Compound  Symmetry  System  Method  Result
K$_{4}$Gd$_{4}$ZrC$_{7}$O$_{24}$  P2$_{1}$, monoclinic  at 300 K  ML-r2SCAN meta-GGA  phonon thermal conductivity of the isotopically pure crystal 0.88 W m-1 K-1
CuZn2GaS4  I-42m  -  ML-r2SCAN+rVV10  average lattice thermal conductivity κ$_{L}$ at 300 K without isotope scattering (Boltzmann transport equation, r2SCAN) 16.3 W m-1 K-1